A fitted model's guesses for real and hypothetical materials

- cubic Li-Zr-Pt-In compound LiZrPtIn (F-43m), at T = 300 K: ML-r2SCAN+rVV10 isotopically pure lattice thermal conductivity 9 W m-1 K-1
- V2Mn3Zr (P63/mmc): ML-r2SCAN Drude plasma energy ħΩ_p 2.4 eV
- Ru2Si contact on InGaP2(001): ML-r2SCAN with HSE06 band edges (remark: this method failed a lab check) n-type Schottky barrier height 0.8 eV
- monoclinic KInAlCa2O8(OH) (P2_1/c): ML-r2SCAN+U bulk elastic modulus 73 GPa
- TaWMnGa6 (I4mm): ML-r2SCAN shear modulus μ 85 GPa
- orthorhombic SrLa2Ta2O3N4 (Cmc2_1): ML-r2SCAN ΔH_f -2.4 eV/atom
- VIr3 on GaP(001): ML-r2SCAN specific interfacial energy 1.0 J m-2
- SnTa2O7 (Pa-3): ML-r2SCAN+U+rVV10 shear modulus μ 36 GPa
- YPt3 contact on diamond(111): ML-r2SCAN with HSE06 band edges (remark: this method failed a lab check) n-type Schottky barrier height 4.2 eV
- Cu66La34 glass (at.%): ML-r2SCAN (remark: a learned potential made the glass) formation energy -0.1 eV/atom
- rhombohedral Au-Zn-In compound Au4Zn2In (R-3m): ML-r2SCAN estimated band gap E_g 0.0 eV
- junction between Si0.15625Ge0.84375 and Ge0.90625Sn0.09375 (substrate: Si0.625Ge0.375(001)): ML-HSE06 + spin-orbit coupling (remark: this method failed a lab check) E_c(second layer) - E_c(first layer) 0.0 eV
- monoclinic La-Rh-Zr compound La3Rh4Zr7 (C2/m): ML-r2SCAN ΔH_f -0.5 eV/atom
- trigonal Ac-La-Zn-Au compound AcLaZn3Au9 (P-3m1): ML-r2SCAN estimated band gap E_g 0.0 eV
- C16H13BN2 (P21): ML-r2SCAN+rVV10 effective mass of holes 7 m_e
- face-centered cubic Al(110) on cubic SrZrO3(100): ML-r2SCAN+rVV10 (remark: this method failed a lab check) work of interfacial separation 1.4 J m-2